* a-SiO2/a-HfO2 (oxide layer: 50% V + 50% Eu): ML-r2SCAN meta-GGA (remark: a learned potential made the glass; this method failed a lab check; the HfO2 is largely crystalline) threshold voltage shift -0.27 V
* a-SiO2/a-HfO2 (oxide layer: 75% Ca + 25% Eu): ML-r2SCAN meta-GGA (remark: a learned potential made the glass; this method failed a lab check; the HfO2 is largely crystalline) threshold voltage shift -0.77 V
* amorphous SiO2/HfO2 with an oxide layer of 75% Ge and 25% Eu: ML-r2SCAN meta-GGA (remark: a learned potential made the glass; this method failed a lab check; the HfO2 is largely crystalline) threshold voltage shift -0.18 V
* a-SiO2/a-HfO2 (oxide layer: 75% Be + 25% Ta): ML-r2SCAN meta-GGA (remark: a learned potential made the glass; this method failed a lab check; the HfO2 is largely crystalline) threshold voltage shift 0.10 V
* a-SiO2/a-HfO2 (oxide layer: 75% B + 25% In): ML-r2SCAN meta-GGA (remark: a learned potential made the glass; this method failed a lab check; the HfO2 is largely crystalline) threshold voltage shift -0.13 V
* amorphous SiO2/HfO2 with an oxide layer of 75% La and 25% Th: ML-r2SCAN meta-GGA (remark: a learned potential made the glass; this method failed a lab check; the HfO2 is largely crystalline) threshold voltage shift -0.58 V
* a-SiO2/a-HfO2 (oxide layer: 75% Sn + 25% Cs): ML-r2SCAN meta-GGA (remark: a learned potential made the glass; this method failed a lab check; the HfO2 is largely crystalline) threshold voltage shift -0.56 V
* a-SiO2/a-HfO2 (oxide layer: 50% B + 50% Sn): ML-r2SCAN meta-GGA (remark: a learned potential made the glass; this method failed a lab check; the HfO2 is largely crystalline) threshold voltage shift -0.08 V
* a-SiO2/a-HfO2 (oxide layer: 50% Be + 50% U): ML-r2SCAN meta-GGA (remark: a learned potential made the glass; this method failed a lab check; the HfO2 is largely crystalline) threshold voltage shift -0.06 V
* a-SiO2/a-HfO2 interface with Lu–Nb oxide interlayer (cation ratio 50:50, total cation dose 3.6×10¹⁴ cm⁻²): ML-r2SCAN meta-GGA (remark: a learned potential made the glass; this method failed a lab check; the HfO2 is largely crystalline) threshold voltage shift -0.07 V
* a-SiO2/a-HfO2 (oxide layer: 75% Sr + 25% Ga): ML-r2SCAN meta-GGA (remark: a learned potential made the glass; this method failed a lab check; the HfO2 is largely crystalline) threshold voltage shift -0.89 V
* amorphous SiO2/HfO2 with an oxide layer of 50% V and 50% Ho: ML-r2SCAN meta-GGA (remark: a learned potential made the glass; this method failed a lab check; the HfO2 is largely crystalline) threshold voltage shift -0.20 V